Machine-learning estimates.

Formula  Symmetry  System  Functional  Remark  Result
amorphous Sn–As (7 at.% Sn and 93 at.% As)  -  -  ML-r2SCAN+rVV10  a learned potential made the glass  Young's modulus 30.8 GPa
triclinic C$_{14}$H$_{16}$N$_{2}$O  P$\bar{1}$, #2  H vacancy (VH)  ML-HSE  further charges may be stable  transition level above valence band (0/-1) 2.72 eV
tetragonal Cs$_{2}$PbSi  P$\bar{4}$2c, #112  -  ML-r²SCAN  -  bulk modulus 11.3 GPa
monoclinic CrMn$_{2}$Se$_{4}$  C2/m, #12  migration of the Se vacancy, path: the easiest  ML-r2SCAN on a learned potential's paths  -  migration barrier 0.98 eV
a-SiO$_{2}$/(Ra,Dy)O$_{x}$/a-HfO$_{2}$ (Ra:Dy = 75:25 in the interlayer)  -  -  ML-r²SCAN  a learned potential made the glass; this method failed a lab check; the HfO2 is largely crystalline  threshold shift -0.944 V
H-terminated diamond (110)/Sn interface  -  -  ML-r²SCAN  -  interface energy -0.40 J/m²
triclinic As$_{9}$Bi$_{3}$La$_{18}$S$_{9}$Se$_{4}$  P$\bar{1}$, #2  -  ML-HSE  -  estimated band gap 0.33 eV
(10$\bar{1}$1)-oriented trigonal Mg$_{7}$O$_{12}$PbZn$_{4}$ surface  P3m1, #156  -  ML-r²SCAN  -  surface energy 0.96 J/m²
YOF (0001)/SrTe (100)  -  -  ML-r2SCAN+rVV10 with HSE06 band edges  -  valence offset (film less substrate) -3.41 eV
(10$\bar{1}$4)-oriented hexagonal InMgY surface  P6$_{3}$/mmc, #194  -  ML-GGA-PBEsol  -  surface energy 1.07 J/m²
rhombohedral Bi$_{2}$CoO$_{6}$Ti  R3, #146  -  ML-HSE  -  estimated band gap 3.43 eV
monoclinic O$_{5}$Sn$_{3}$V  C2/m, #12  -  ML-r2SCAN+U and HSE06  -  static dielectric constant 25.7